Throughout this document, values are a machine-learned model's estimates of what the named functional would produce, not calculations or measurements. Some random noise has been added.

Checked the surrogate HSE binding energy (positive if they attract) (between neutral defects) for a nearest-neighbor Al$_\text{i}$–S$_\text{i}$ pair in cubic BAs and got 2.1 eV.
For fluorine at an interstitial site trapped by a dopant-vacancy complex of composition Al2V in Si (remark: all defects neutral), the interstitial trapping energy expected from surrogate HSE is about 3.4 eV.
With surrogate r2SCAN+rVV10, the relaxed interfacial work of separation for an interface holding 7.9e14 silicon atoms per square centimetre between NiAl (110) and MgF2 (100) (remark: this method failed a lab check: a work of adhesion's change between two substrates) is 0.3 J m⁻².
Entry for the B_i defect at the plane of contact between Lu and Si (111) (remark: an idealized interface): surrogate r²SCAN minimum segregation energy (interface minus semiconductor interior, at the most favourable site) = -3.9 eV.
Q: What is the surrogate r²SCAN interface segregation energy (lowest-energy interface site minus semiconductor bulk site) for aluminum on a host lattice site where LaNi3 meets Si (111) (remark: an idealized interface)? A: -1.12 eV.
The binding energy (positive if they attract) (between neutral defects) obtained with surrogate HSE for a vacancy of Ge next to Li on Si's site in zinc-blende SiGe (F-43m, an ordered alloy) is about 2.0 eV.
For a dopant-vacancy complex of composition BiB2V in diamond-cubic Ge (Fd-3m) (remark: all defects neutral), the total vacancy-dopant binding energy expected from surrogate HSE is 2.0 eV.
The surrogate HSE functional places the E_bind (neutral defects, energy cost of separating the pair) for a nearest-neighbor Au_{i}–Cd_{W} pair in tungstenite (WS2) (P63/mmc) at 1.12 eV.
In this work, the attachment energy (one extra neutral interstitial joining a neutral cluster, positive if bound) for an interstitial carbon atom bound to a vacancy whose nearest neighbours include one Zn in diamond cubic Si (Fd-3m) at the surrogate HSE level is 5.4 eV.
For a system consisting of silver at an interstitial site placed at the SrGe-on-Si (110) interface (remark: an idealized interface), the surrogate r²SCAN energy of segregation (dopant at the optimal interface site minus dopant in the semiconductor) is -2.9 eV.
